These calculated values have been blurred a little, so none is exact.

In this work, the segregation energy from bulk Si$_{0.25}$Ge$_{0.75}$ for interstitial Br at the Ge/Si$_{0.25}$Ge$_{0.75}$(001) interface (areal density 1.59 × 10¹⁴ cm⁻²) (remark: the alloy is an ordered stand-in) at the approximate hybrid DFT (HSE06) level is -0.10 eV.
The entry for Mn migration by the vacancy mechanism in Ti (P63/mmc, hcp, on Ti's site, paired with a vacancy of Ti) records the approximate DFT (r2SCAN) diffusional activation energy as about 3.00 eV.
For N$_{\mathrm{As}}$-N$_{\mathrm{As}}$ in zinc-blende GaAs (F-43m), the approximate hybrid DFT (HSE06) E$_{bind}$ (positive means attraction) for neutral pair from neutral constituents is about -0.2 eV.
Next is the B-on-Al or B-on-Ga substitutional defect at the interface of AlN on (0001) GaN (areal density 0.71 × 10¹⁴ cm⁻²), where approximate DFT (r2SCAN) puts the segregation energy from bulk AlN at about -0.56 eV.
In this work, the (+/0) thermodynamic transition level below the conduction band edge for the Be$_{\mathrm{In}}$ defect in c-In$_2$O$_3$ (remark: the host may rearrange around Be_In(+1)) at the approximate hybrid DFT (HSE06) level is 1.78 eV.
For a Σ27(115) CSL boundary in cobalt with Si substituted for the tightly packed Co atom, approximate r2SCAN (Ansatz, mesh ang: 32) gives the GB segregation energy E$_{seg}$ per defect as about -0.28 eV.
